Surrogate-model predictions (not simulated directly)

Task: estimate the ML-r²SCAN with HSE06 band edges result for an O vacancy in Ba9Ca17VO27 [P3m1] (growth conditions giving the lowest defect formation energy) (remark: further charges may be stable).
Answer: defect formation energy at mid-gap 0.93 eV

Task: estimate the ML-r²SCAN with HSE06 band edges result for Li on Zn's site in Zn3GaAlSe6 [R3] (in the growth that favours it most) (remark: further charges may be stable).
Answer: defect formation energy at mid-gap 0.17 eV

Q: What does an ML model of the study of a defect (r²SCAN, against HSE06's band edges) give for an In-on-Ge substitution in BeGeAsP [Cc] (remark: further charges may be stable)?
A: The ΔE_f of the defect at midgap under optimal growth conditions for its formation is 0.44 eV.

Q: What does an ML model of the study of a defect (r²SCAN, against HSE06's band edges) give for a vanadium-on-Cu substitution in Cu2HgGeTeS3 [Cm] (remark: further charges may be stable)?
A: The ΔE_f of the defect at midgap under optimal growth conditions for its formation is 1.57 eV.

Q: What does ML-r²SCAN with HSE06 band edges give for an Al-on-Sn substitution in orthorhombic calcium tin oxide (growth conditions giving the lowest defect formation energy) (remark: further charges may be stable)?
A: The defect formation energy at mid-gap is 1.03 eV.

Q: What does ML-r²SCAN with HSE06 band edges give for H in an interstitial position in tetragonal zinc orthotitanate (growth conditions giving the lowest defect formation energy) (remark: further charges may be stable)?
A: The defect formation energy at mid-gap is 0.44 eV.

Task: estimate the ML-r²SCAN+rVV10 with HSE06 band edges result for S on Bi's site in Bi2TeS2 [R3m] (in the growth that favours it most) (remark: further charges may be stable).
Answer: defect formation energy at mid-gap 1.34 eV

Task: estimate the ML model of the study of a defect (r²SCAN, against HSE06's band edges) result for H in an interstitial position in CaZr4O9 [Pmmn] (remark: further charges may be stable).
Answer: ΔE_f of the defect at midgap under optimal growth conditions for its formation 0.58 eV